Machine-learning estimates, not calculations

| Compound | Functional | Remark | Work of separation [J/m²] |
|---|---|---|---|
| TbZn(100) [Pm$\bar{3}$m]/Ni$_{3}$B(001) [Pnma] | ML-estimated r2SCAN+rVV10 | - | 4.13 |
| Ti(10$\bar{1}$0) [P6$_{3}$/mmc]/Sc$_{2}$Si$_{2}$O$_{7}$(110) [C2/m] | ML-estimated r2SCAN+rVV10 | this method failed a lab check: work of separation | 1.92 |
| Fm-3m ScN(100) on Pnma SrIn2O4(001) | ML-estimated r2SCAN+rVV10 | - | 2.17 |
| Ag(001) on Ti-terminated TiB$_{2}$(0001) (aluminium diboride structure) | ML-estimated r2SCAN+rVV10 | this method has passed no lab check, and failed one on pairs that react | 3.33 |
| GeTe(11$\bar{2}$0) [R3m]/LiTa$_{3}$O$_{8}$(110) [C2/c] | ML-estimated r2SCAN+rVV10 | - | 0.4 |
| TiIr$_{3}$(111) [Pm$\bar{3}$m]/SrPd$_{5}$(0001) [P6/mmm] | ML-estimated r2SCAN+rVV10 | - | 4.35 |
| Mo$_{3}$Ge(111) [Pm$\bar{3}$n]/InS(101) [Pnnm] | ML-estimated r2SCAN+rVV10 | this method failed a lab check: work of separation | 2.46 |
| CuSe$_{2}$(010) [Pnnm]/Ni$_{3}$Sn$_{4}$(001) [C2/m] | ML-estimated r2SCAN+rVV10 | - | 1.2 |
| PrHg(111) [Pm$\bar{3}$m]/Be$_{2}$C(111) [Fm$\bar{3}$m] | ML-estimated r2SCAN+rVV10 | this method failed a lab check: work of separation | 1.27 |
| ScRh$_{3}$(100) [Pm$\bar{3}$m]/Ta$_{2}$B(101) [I4/mcm] | ML-estimated r2SCAN+rVV10 | - | 5.75 |
| CdTe(100) [F$\bar{4}$3m]/BaS(100) [Fm$\bar{3}$m] | ML-estimated r2SCAN+rVV10 | - | 0.61 |
| Nb(110) on Al2SiO5(001) (andalusite structure) | ML-estimated r2SCAN+rVV10 | this method failed a lab check: a work of adhesion's change between two substrates | 1.63 |